Surrogate-model predictions

formula & functional & remark & W$_{sep}$ [J/m2] \\
\hline
MoTe$_2$(001) (P2$_1$/m)/KErS$_2$(10-14) (R-3m) stack & ML-predicted r2SCAN+rVV10 & this method failed a lab check: work of separation & 0.3 \\
Pm-3n Nb3Ge(100) on I4/mmm HfH2(101) & ML-predicted r2SCAN+rVV10 & - & 2.8 \\
LiPb(11-20) (R-3m)/MgAl$_2$Se$_4$(0001) (R-3m) stack & ML-predicted r2SCAN+rVV10 & this method failed a lab check: work of separation & 0.3 \\
Au(100) (Fm-3m)/ZrH$_2$(101) (I4/mmm) stack & ML-predicted r2SCAN+rVV10 & - & 2.6 \\
CuS(0001) (P6$_3$/mmc)/MoB(001) (I4$_1$/amd) stack & ML-predicted r2SCAN+rVV10 & - & 2.4 \\
RbHoSe$_2$(10-11) (R-3m)/Sr$_2$NI(10-11) (R-3m) stack & ML-predicted r2SCAN+rVV10 & - & 0.8 \\
Cmcm CrB(010) on Pm-3m SrTl(111) & ML-predicted r2SCAN+rVV10 & - & 2.2 \\
Cu$_3$Au(111) (Pm-3m)/RuB$_2$(100) (Pmmn) stack & ML-predicted r2SCAN+rVV10 & - & 3.2 \\
P63/mmc Zr2InN(0001) on F-43m CdSe(111)A & ML-predicted r2SCAN+rVV10 & this method failed a lab check: work of separation & 2.8 \\
YbHg(111) (Pm-3m)/CaF$_2$(111) (Fm-3m) stack & ML-predicted r2SCAN+rVV10 & this method failed a lab check: work of separation & 0.7 \\
Cmcm CaAg(111) on P-6m2 NbN(10-12) & ML-predicted r2SCAN+rVV10 & - & 3.1 \\
Hf$_5$Si$_3$(10-10) (P6$_3$/mcm)/Nd(0001) (P6$_3$/mmc) stack & ML-predicted r2SCAN+rVV10 & - & 2.8 \\